Sr2CdSnS4 in I-42m, Sr migration by the vacancy mechanism, charge: 1, path: the easiest | ML-HSE06 on a learned potential's paths | migration barrier: 1.0 eV
Ca4C3Pd2 in C2/m | ML-r²SCAN | bulk modulus: 55 GPa
KLi2In3Rh4F24 in R-3 | ML-HSE06 | predicted band gap: 3.7 eV
ordered K₀.₂₅Li₀.₇₅SmSi in P6̄m2, (112̄2) surface | an ML model of the study of adsorption in HSE06 (starting from r²SCAN's structures) | adsorption energy of OH by HSE06: -2.1 eV
MnI2 in P-3m1 | ML-r²SCAN+U+rVV10 and HSE06 | static permittivity: 8
NiGe₆₄ in P1̄ | ML-r²SCAN (remark: without LO-TO splitting) | top optical phonon: 305 cm⁻¹
ZrS in P6₃/mmc, (202̄1) surface | ML-r²SCAN | work function: 3.5 eV
NdCu₂Al in Pnma, (021) surface | ML-r²SCAN | work function: 3.2 eV
Y₃Cu₄Si₄ in Immm, (114) surface | ML-r²SCAN | work function: 3.9 eV
Ca5As2Te2 in Cmce | ML-r²SCAN+rVV10 (remark: without LO-TO splitting) | top optical phonon: 249 cm⁻¹
Mg₂Cu contact to Ge (001) | ML-r²SCAN | interface energy: 0.5 J/m²
non-crystalline TeO₂-B₂O₃-ZrO₂-SrO (molar ratio 62.7:8.1:16.2:13) | ML-r²SCAN (remark: a learned potential made the glass) | static dielectric constant: 17
Ga₀.₆₈₇₅In₀.₃₁₂₅As/GaAs₀.₃₇₅P₀.₂₅Sb₀.₃₇₅ interface, (001) orientation, at the in-plane lattice constant of InP | ML-HSE06+SOC (remark: this method failed a lab check) | electron barrier from the first layer into the second: 0.4 eV
Hf₂Mg₂TiO₈ in Pc, single Mg ↔ Hf site swap, charge: 0 | ML-r²SCAN | energy to exchange two nearby atoms: 0.7 eV
non-crystalline Hf₇₆Ge₁₈S₆ | ML-r²SCAN with HSE06's shift (remark: a learned potential made the glass; this method failed a lab check) | predicted Tauc gap: 2.8 eV
Mg₂CoSn₂ in P2/c | ML-r²SCAN | predicted band gap: 0.0 eV
Zr₂CoGe₂ in C2/m | ML-r²SCAN | energy of formation: -0.7 eV per atom
Cu₃Au (111)/1L-Sb₂Te₃ junction | ML-r²SCAN+rVV10 with HSE06 band edges (remark: this method failed a lab check) | electron barrier: -0.3 eV
AgScSe₂ in Fd3̄m | ML-HSE06 with spin-orbit coupling where it matters, over all directions | mean electron mass: 0.7 electron masses
NbO₂F in P2₁3 | ML-r²SCAN | hole mass: 5 m_e
YBrO in P21/c, F on O's site | ML-HSE06 (remark: further charges may be stable) | transition level above valence band (0/-1): 5.4 eV
monolayer PtS2 on Al(110) | ML-r²SCAN+rVV10 with HSE06 band edges (remark: this method failed a lab check) | electron barrier: 1.0 eV
CuFeTi₂O₆ in C2/m | ML-r²SCAN (remark: without LO-TO splitting) | top optical phonon: 737 cm⁻¹
non-crystalline Zr₃₇H₃₄N₂₉ (2.553 g/cm3) | ML-r²SCAN (remark: a learned potential made the glass) | static dielectric constant: 19
Mn₂Sn₆PdSe₁₂ in R3̄m | ML-r²SCAN+rVV10 | predicted band gap: 0.0 eV
SbP2O6F in C2/c | ML-GW (G0W0 from r²SCAN) | predicted band gap: 7.2 eV
largely disordered Pb3Ti on amorphous HfO2 | ML-r²SCAN (remark: a learned potential made the glass; this method failed a lab check) | effective work function: 3.8 eV
ordered AgInTe₁.₅Se₀.₅ in Ima2 | ML-r²SCAN+rVV10 | energy of formation: -0.3 eV per atom
Rb₆BaI₈ in Ibca | ML-r²SCAN | bulk modulus: 11 GPa
CaY₄Pt₅ in C2/c | ML-r²SCAN | bulk modulus: 99 GPa
Rh₂Si contact to GaN (101̄0) | ML-r²SCAN | interface energy: 1.7 J/m²
ZrSe₃ (001) grown on PdS₂ (001) | ML-r²SCAN+rVV10 with HSE06 band edges | valence offset (film less substrate): -0.4 eV